Estimated by a model fitted to DFT

At the ML-HSE06 hybrid DFT level, a Mn–H defect pair (Mn_{In}–H_{i}) in indium gallium zinc oxide (InGaZnO4) (space group P2/m) (chemically ordered alloy) shows a binding energy (positive if they attract) (Mn_In(0) + H_i(+1) → Mn_In–H_i(+1)) of 0.19 eV. According to ML-HSE06 hybrid DFT, a Te-on-O substitution paired with vanadium in an interstitial position in quartz (silicon dioxide) (space group P3221) (remark: shallow levels aren't counted) has a transition level above valence band (+3/+2) of 0.39 eV. At the ML-HSE06 hybrid DFT level, Ag on Si's site next to Al on C's site in 3C-SiC (space group F-43m) shows a binding energy (positive if they attract) (Ag_Si(-1) + Al_C(0) → Ag_Si–Al_C(-1)) of 2.32 eV. At the estimated HSE06 hybrid DFT level, a Mn–Si defect pair (Mn_{Hf}–Si_{Hf}) in monoclinic hafnium dioxide (remark: shallow levels aren't counted) shows a transition level above valence band (+1/0) of 1.19 eV. At the surrogate HSE06 hybrid DFT level, a Re–Si defect pair (Re_{Be}–Si_{Be}) in wurtzite beryllia shows a binding energy (positive if they attract) (Re_Be(0) + Si_Be(0) → Re_Be–Si_Be(0)) of 1.38 eV. According to ML-r2SCAN meta-GGA, W migration by the interstitial mechanism in In2O3 (space group Ia-3) (bixbyite, charge +6) has a migration barrier of 1.77 eV. According to ML-HSE06 hybrid DFT, an Ag–S defect pair (Ag_{Al}–S_{N}) in w-aluminium nitride (remark: shallow levels aren't counted) has a transition level above valence band (0/-1) of 1.71 eV. At the ML-HSE06 hybrid DFT level, a W–O defect pair (W_{Ga}–O_{i}) in beta-gallia shows a binding energy (positive if they attract) (between neutral defects) of 2.03 eV. According to ML-estimated HSE06 hybrid DFT, an As–Sr defect pair (As_{O}–Sr_{Zr}) in baddeleyite (zirconium oxide) (remark: shallow levels aren't counted) has a transition level above valence band (-1/-3) of 3.08 eV. According to ML-estimated HSE06 hybrid DFT, a Fe–vacancy defect pair (Fe_{Hf}–V_{Si}) in hafnium orthosilicate (HfSiO4) (space group I41/amd) has a binding energy (positive if they attract) (Fe_Hf(-2) + v_Si(-4) → Fe_Hf–v_Si(-6)) of -2.14 eV. At the ML-HSE06 hybrid DFT level, a Mg–Na defect pair (Mg_{Ca}–Na_{Ca}) in fluorite calcium difluoride shows a binding energy (positive if they attract) (between neutral defects) of 0.42 eV. At the estimated HSE06 hybrid DFT level, Sn on Al's site next to Ta on Al's site in zinc-blende AlAs (space group F-43m) shows a binding energy (positive if they attract) (Sn_Al(+1) + Ta_Al(+1) → Sn_Al–Ta_Al(+2)) of -0.26 eV. At the estimated HSE06 hybrid DFT level, a vacancy–Be defect pair (V_{Si}–Be_{i}) in diamond cubic elemental silicon (remark: shallow levels aren't counted) shows a transition level above valence band (0/-1) of 0.94 eV. According to ML-HSE06 hybrid DFT, Mn_{i} diffusion in bixbyite scandium(III) oxide (space group Ia-3) (charge state +3) has a migration barrier of 1.34 eV. At the ML-r2SCAN meta-GGA level, V_{Ge}-mediated Co_{Ge} diffusion in diamond-cubic germanium (space group Fd-3m) (charge state -2) shows a migration barrier of 0.99 eV. At the ML-r2SCAN meta-GGA level, P_{i} diffusion in rock-salt magnesia (space group Fm-3m) (charge state +5) shows a migration barrier of 3.38 eV.